monoclinic AgPtBa₂ (P2₁/m, monoclinic), Ba/Pt site exchange, charge: 0 / ML-r²SCAN / close anti-site pair energy 3.73 eV
monoclinic La₄N₂Se₃ (C2/c, monoclinic) / ML-r²SCAN / bulk modulus B 62 GPa
orthorhombic Zr₃Ge₆Ir₂Pt₂Rh₃ (Cmc2₁, orthorhombic) / ML-r²SCAN / unscreened plasma frequency 2.46 eV
amorphous Ta75B11Al14 / ML-r²SCAN (remark: a learned potential made the glass) / ΔE_form -0.03 eV per atom
K7Sc8SbSe18 (C2/m), neutral Se vacancy, Se-rich / ML-r²SCAN+rVV10 / defect formation enthalpy ΔHf 0.74 eV
monoclinic C₈H₁₄N₄O₄S₂Zn (C2/c, monoclinic) / ML-r²SCAN+rVV10 / modulus of rigidity 7.3 GPa
monoclinic C₁₄H₂₁NO₃ (P2₁, monoclinic) / ML-r²SCAN+rVV10 / bulk modulus B 12.0 GPa
amorphous Si81C19 at 2.516 g/cm³ / ML-r²SCAN (remark: a learned potential made the glass) / low-frequency dielectric constant 18.3
Sr6YRh(BO3)6 (R-3) / ML-r²SCAN / ion-clamped dielectric constant 3.33
rhombohedral lanthanum sesquioxide (R3̄c, rhombohedral) / ML-r²SCAN / bulk modulus B 114 GPa
In0.125Al0.875As/AlAs0.75Sb0.25 on GaP(001) / ML-HSE06 with spin–orbit coupling (remark: this method failed a lab check) / valence band offset Ev(first layer) − Ev(second layer) -0.39 eV
largely disordered Nb₃Hf–ZrO₂ interface, with 4.5 O/nm² at the interface / ML-r²SCAN (remark: a learned potential made the glass) / unrelaxed work of adhesion 3.42 J/m2
Hg0.3125Mg0.6875S/GaAs0.125P0.875 on GaAs(001) / ML-HSE06 with spin–orbit coupling (remark: this method failed a lab check) / conduction band offset Ec(second layer) − Ec(first layer) 0.43 eV
Gd10Ge3Te3 (P-62m), (10-10) surface / ML-r²SCAN+rVV10 / surface formation energy 1.00 J/m2
RbEuH2Br2 (P4mm) / ML-HSE06 / predicted band-gap energy 3.40 eV
rhombohedral InLuN₂ (R3̄m, rhombohedral), Vac_{Lu} center, in the growth that favours it most / ML-r²SCAN with HSE06 band edges (remark: further charges may be stable) / formation energy (EF = Eg/2) 4.23 eV